CuAl₃As₂Se₂ (space group P4̄m2), substitutional nickel on the copper site, growth conditions giving the lowest defect formation energy | ML-r2SCAN with HSE06 band edges (remark: further charges may be stable) | defect formation energy with E_F halfway between the VBM and CBM: 0.8 eV
baryte (barium sulphate), substitutional lanthanum on the barium site, growth conditions giving the lowest defect formation energy | ML-r2SCAN with HSE06 band edges (remark: further charges may be stable) | defect formation energy with E_F halfway between the VBM and CBM: 0.7 eV
Sr4GeN4 (space group C2/c), Ti on Ge's site | an ML model of the study of a defect (r2SCAN, against HSE06's band edges, with one trapped carrier's self-interaction removed) (remark: further charges may be stable) | E_f(defect) at E_F = (E_V + E_C)/2 for the most favorable chemical potentials: 0.1 eV
Cu₂HgZn₃Al₂S₈ (space group C2), hydrogen interstitial | an ML model of the study of a defect (r2SCAN, against HSE06's band edges) (remark: further charges may be stable) | E_f(defect) at E_F = (E_V + E_C)/2 for the most favorable chemical potentials: 1.6 eV
Mn₂Al₄Sn₅O₁₈ (space group Cccm), manganese vacancy, growth conditions giving the lowest defect formation energy | ML-r2SCAN with HSE06 band edges (remark: further charges may be stable) | defect formation energy with E_F halfway between the VBM and CBM: 2.0 eV
GeSiS₃ (space group P2₁/c), sulfur interstitial, growth conditions giving the lowest defect formation energy | ML-r2SCAN+rVV10 with HSE06 band edges (remark: further charges may be stable) | defect formation energy with E_F halfway between the VBM and CBM: 1.4 eV
Ba2Zn3F10 (space group C2/m), interstitial F, in the growth that favours it most | ML-r2SCAN with HSE06 band edges (remark: further charges may be stable) | defect formation energy with E_F halfway between the VBM and CBM: -0.4 eV
Bi₂Te₃O₁₂ (space group P2₁/c), antisite bismuth on the tellurium sublattice, growth conditions giving the lowest defect formation energy | ML-r2SCAN with HSE06 band edges (remark: further charges may be stable) | defect formation energy with E_F halfway between the VBM and CBM: 2.9 eV
CZGeS (space group P4̄2m), substitutional aluminum on the germanium site, growth conditions giving the lowest defect formation energy | ML-r2SCAN+rVV10 with HSE06 band edges (remark: further charges may be stable) | defect formation energy with E_F halfway between the VBM and CBM: 0.2 eV
Bi2SiO5 (space group Cmc21), Fe on Bi's site | an ML model of the study of a defect (r2SCAN, against HSE06's band edges) (remark: further charges may be stable) | E_f(defect) at E_F = (E_V + E_C)/2 for the most favorable chemical potentials: 1.8 eV
tetraboron carbide (space group Cm), substitutional hafnium on the boron site | an ML model of the study of a defect (r2SCAN, against HSE06's band edges) (remark: further charges may be stable) | E_f(defect) at E_F = (E_V + E_C)/2 for the most favorable chemical potentials: 5.7 eV
KNaTe (space group Pnma), substitutional antimony on the tellurium site, growth conditions giving the lowest defect formation energy | ML-r2SCAN+rVV10 with HSE06 band edges (remark: further charges may be stable) | defect formation energy with E_F halfway between the VBM and CBM: 0.6 eV
Y₄GeO₈ (space group Pnma), hydrogen interstitial, growth conditions giving the lowest defect formation energy | ML-r2SCAN with HSE06 band edges (remark: further charges may be stable) | defect formation energy with E_F halfway between the VBM and CBM: 0.8 eV
Mg₃ZnIn₈S₁₆ (space group P2/m), sulfur interstitial, growth conditions giving the lowest defect formation energy | ML-r2SCAN with HSE06 band edges (remark: further charges may be stable) | defect formation energy with E_F halfway between the VBM and CBM: 1.3 eV
Li₄Y₃BiSe₈ (space group P4₂/m), lithium vacancy, growth conditions giving the lowest defect formation energy | ML-r2SCAN with HSE06 band edges (remark: further charges may be stable) | defect formation energy with E_F halfway between the VBM and CBM: -0.1 eV
CaC₄S₇ (space group Pmn2₁), antisite carbon on the sulfur sublattice, growth conditions giving the lowest defect formation energy | ML-r2SCAN with HSE06 band edges (remark: further charges may be stable) | defect formation energy with E_F halfway between the VBM and CBM: 3.0 eV